These notes report only estimates from a machine-learned model of what the named methods would give, not calculations or measurements. Some random noise has been added.

For the nearest-neighbour configuration of Fe on the Si sublattice and the Mn interstitial in Si, we find the ML-HSE06 binding energy (neutral pair relative to its separate neutral parts, positive if bound) to be 2.2 eV.
The ML-HSE06 value of the pair binding energy for interstitial N adjacent to the Ni interstitial in β-Ga2O3 (remark: all defects neutral) is 4.3 eV.
At the ML-r2SCAN level, the work of adhesion (energy per area to part the interface into relaxed surfaces, leaving the impurity where the energy is lower) for Hf-ended HfB2(0001) (aluminium diboride structure) covered first with O at 7.2 atoms per nm² and then with K(110) (remark: not checked against measurements) is about 0.77 J/m2.
Density functional theory with ML-HSE06 puts the defect-pair binding energy for the first-neighbour pair formed by a single Se atom replacing O and a single Hf interstitial in wurtzite BeO (remark: all defects neutral) at about 1.0 eV.
